Output of a DFT surrogate (not first-principles results).

| Crystal | Space group | System | Method | Remark | Result |
|---|---|---|---|---|---|
| Al0.125Ga0.875As0.9375P0.0625/Al0.3125Ga0.6875As0.8125Sb0.1875 on Al0.9375Ga0.0625As(110) | - | - | ML-HSE06 + spin-orbit coupling | this method failed a lab check | CBM of Al0.3125Ga0.6875As0.8125Sb0.1875 relative to Al0.125Ga0.875As0.9375P0.0625 0.17 eV |
| CsPO2NH | R-3 | - | ML-HSE06 hybrid DFT | - | estimated VBM–CBM gap 6.74 eV |
| La5Sc3O12 | R-3 | - | ML-r2SCAN meta-GGA | - | modulus of rigidity (G) 54 GPa |
| Hf4Cr4Ge7 | I4/mmm | (100)-oriented surface | ML-RPBE | - | RPBE ΔE_ads(*O) -2.46 eV |
| RbHf7N8 | P-6m2 | - | ML-r2SCAN meta-GGA | - | bulk resistivity at room temperature 34.2 uOhm cm |
| AgCuSiSe3 | Cc | hydrogen interstitial (H_i) | an ML model of the study of a defect (r2SCAN+rVV10, against HSE06's band edges) | further charges may be stable | formation energy of the defect with the Fermi level at mid-gap, under growth conditions that favour it 1.42 eV |
| melilite-type Er2Be2SiO7 | - | - | ML-r2SCAN+U, with HSE06's ε∞ | - | low-frequency dielectric constant 11.4 |
| Ba6Rh | Pnma | - | ML-r2SCAN meta-GGA | - | plasma energy 1.25 eV |
| BaCoGe | Cmme | - | ML-HSE06 hybrid DFT | - | estimated VBM–CBM gap 0.00 eV |
| Fm-3m lanthanum monotelluride (100)/Cmcm LaRh(010) stack | - | - | ML-r2SCAN+rVV10 | this method failed a lab check | ideal work of separation 1.15 J m⁻² |
| Rb3Fe5(NbS4)6 | C2/c | - | ML-r2SCAN+U | - | hole mass 5.1 m₀ |
| Ti2OAs | P6_3/mmc | - | ML-r2SCAN meta-GGA | - | modulus of rigidity (G) 79 GPa |